Provenance: each value below was estimated by a machine-learned model emulating the named method, and none was calculated or measured. Some random noise has been added.

According to estimated HSE06, the binding energy (drop in energy from two distant neutral defects to one neutral pair) for C substituting for O adjacent to a single Re atom replacing Sr in tetragonal SrTiO3 equals 4.14 eV.
Checked the estimated HSE06 neutral binding energy (referenced to the two isolated neutral defects, positive if pairing is favoured) for a pair of adjacent defects in GaN comprising an extra Cl atom between lattice sites and interstitial Co and got 2.9 eV.
The estimated HSE06 prediction for the binding energy (separated minus paired, all defects neutral) of the nearest-neighbour configuration of Ta at an interstitial site and a vacancy left by a missing O atom in CeO2 is 0.68 eV.
According to estimated HSE06, the binding energy (neutral pair relative to its separate neutral parts, positive if bound) for a complex of a single O vacancy and Zr on the Ti sublattice at nearest-neighbour separation in anatase TiO2 equals -0.14 eV.
For the pairing energy (isolated neutral defects minus neutral pair, positive if bound) of bulk 2H-MoS2 with one O atom in an interstitial position sitting right next to one Hf atom in place of a host Mo atom, estimated HSE06 yields 0.58 eV.
Using estimated HSE06, we find that the defect-defect binding energy for an interstitial Hf atom with interstitial O as its nearest neighbour in orthorhombic Si2N2O (remark: all defects neutral) is 6.05 eV.
Q: What is the estimated HSE06 defect-pair binding energy (all species neutral, positive for attraction) for a single Au adatom as a nearest neighbour of one Zn atom in place of a host W atom in monolayer WSe2? A: about 1.57 eV.
Next is a complex of one Sb atom in place of a host B atom and Bi substituting for N at nearest-neighbour separation in bulk hexagonal BN, where estimated HSE06 puts the association energy (energy released on pairing, with all species neutral) at about 2.4 eV.
Checked the estimated HSE06 binding energy (energy released when two neutral defects form a neutral pair) for an interstitial Co atom with a single B interstitial as its nearest neighbour in LaAlO3 and got 1.3 eV.
Property: pair binding strength (energy by which the neutral pair lies below its separate neutral constituents); system: substitutional Sc on the Hf site in the first coordination shell of interstitial Li in HfO2 (P21/c); estimated HSE06 value: 5.1 eV.
Estimated HSE06 puts the binding energy for interstitial Al taken up by a vacant N site in wurtzite AlN (remark: all defects neutral) at about 2.30 eV.
The value we adopt for the estimated HSE06 pairwise binding energy of substitutional S on the O site paired with an empty Ge lattice site at nearest-neighbour distance in GeO2 (P42/mnm) (remark: all defects neutral) is 6.6 eV.
The estimated HSE06 data give the neutral binding energy (referenced to the two isolated neutral defects, positive if pairing is favoured) for substitutional Ti on the La site in the first coordination shell of an interstitial Ag atom in LaAlO3 as 3.5 eV.
In the estimated HSE06 description of a defect pair in hafnon, HfSiO4 with Cl at an interstitial site next to the As_Si substitutional defect, the binding energy (energy released when two neutral defects form a neutral pair) is 5.6 eV.
With exchange and correlation described by estimated HSE06, the neutral-pair binding energy for the 1NN complex of one Zn atom in place of a host Ge atom with a vacant O site in rutile GeO2 is 3.5 eV.
For the pairwise binding energy for interstitial Fe next to one B atom in an interstitial position in GaAs (F-43m) (remark: all defects neutral), the estimated HSE06 value is 2.6 eV.
System: a vacancy on the Al sublattice next to Bi substituting for Al in θ-Al2O3; functional: estimated HSE06; pairing energy (isolated neutral defects minus neutral pair, positive if bound): about 6.88 eV.
Based on estimated HSE06, the defect-pair binding energy for Mo on the Ga sublattice and an extra Fe atom between lattice sites on neighbouring sites in Ga2O3 (remark: all defects neutral) is estimated at 0.5 eV.
